Machine-learning estimates, not calculations

Q: What does estimated HSE06 give for the (Al(La) + Niᵢ) complex in hexagonal La₂O₃?
A: The binding energy (Al(La)⁰ + Niᵢ⁺¹ ⇌ (Al(La)–Niᵢ)⁺¹, positive = bound) is 0.73 eV.

Q: What does surrogate HSE06 give for the (F(As) + Cuᵢ) complex in gallium arsenide GaAs?
A: The binding energy (neutral defects, positive = bound) is 0.95 eV.

Task: estimate the ML-HSE06 result for the (Mn(Ga) + Naᵢ) complex in beta-Ga₂O₃.
Answer: binding energy (neutral defects, positive = bound) 2 eV

Task: estimate the ML-predicted HSE06 result for the (I(O) + Ta(Hf)) complex in tetragonal HfSiO₄ [I4₁/amd, No. 141].
Answer: binding energy (neutral defects, positive = bound) 1.74 eV